Surrogate-model predictions

estimated r2SCAN+rVV10 run on anti-ThCr2Si2-type La2BiO2(103)/hexagonal WS2(0001) interface (remark: this method failed a lab check: work of separation) finished: work per unit area to separate the interface into two free surfaces = 0.63 J/m^2
estimated r2SCAN+rVV10 run on R32 Ni3Se2(10-11) on Pnma Nb2C(201) finished: work per unit area to separate the interface into two free surfaces = 2.85 J/m^2
estimated r2SCAN+rVV10 run on cubic FeSi(100)/cubic ZnSe2(100) interface finished: work per unit area to separate the interface into two free surfaces = 1.91 J/m^2
estimated r2SCAN+rVV10 run on P-62m Pd2Ge(11-21) on P42/mnm CoF2(101) (remark: this method failed a lab check: work of separation) finished: work per unit area to separate the interface into two free surfaces = 0.76 J/m^2
estimated r2SCAN+rVV10 run on I-42m V3S(100) on F-43m BP(110) (remark: this method failed a lab check: work of separation) finished: work per unit area to separate the interface into two free surfaces = 3.09 J/m^2
estimated r2SCAN+rVV10 run on tetragonal Sn(100)/hexagonal Si3N4(11-20) interface (remark: this method failed a lab check: work of separation) finished: work per unit area to separate the interface into two free surfaces = 1.94 J/m^2
estimated r2SCAN+rVV10 run on tetragonal CuAl2(101)/bcc Nb(110) interface finished: work per unit area to separate the interface into two free surfaces = 3.53 J/m^2
estimated r2SCAN+rVV10 run on cubic CsF(100)/cubic BeS(100) interface finished: work per unit area to separate the interface into two free surfaces = 1 J/m^2
estimated r2SCAN+rVV10 run on P4/mbm Hf3Si2(110) on R-3m B6As(10-11) (remark: this method failed a lab check: work of separation) finished: work per unit area to separate the interface into two free surfaces = 3.55 J/m^2
estimated r2SCAN+rVV10 run on orthorhombic CaBr2(110)/rhombohedral Al2O3(11-23) interface finished: work per unit area to separate the interface into two free surfaces = 0.9 J/m^2
estimated r2SCAN+rVV10 run on chalcopyrite CuInTe2(001)/Ruddlesden-Popper Ca3Ti2O7(100) interface finished: work per unit area to separate the interface into two free surfaces = 0.41 J/m^2
estimated r2SCAN+rVV10 run on cubic FeNi3(100)/tetragonal Ga2AsP(001) [zincblende (100)] interface (remark: this method failed a lab check: work of separation) finished: work per unit area to separate the interface into two free surfaces = 3.29 J/m^2
estimated r2SCAN+rVV10 run on α-Ga(001)/orthorhombic Bi2SiO5(100) interface (remark: this method failed a lab check: work of separation) finished: work per unit area to separate the interface into two free surfaces = 0.86 J/m^2
estimated r2SCAN+rVV10 run on Pm-3m TmAu(111) on P63/mmc Mg(0001) finished: work per unit area to separate the interface into two free surfaces = 1.83 J/m^2
estimated r2SCAN+rVV10 run on Au(001)/Sr-ended SrHfO3(101) stack (remark: this method failed a lab check: a work of adhesion's change between two substrates) finished: reversible work per unit area to separate the interface into two free surfaces = 0.95 J/m^2
estimated r2SCAN+rVV10 run on rock-salt InTe(110)/cubic TmMg(100) interface finished: work per unit area to separate the interface into two free surfaces = 2.46 J/m^2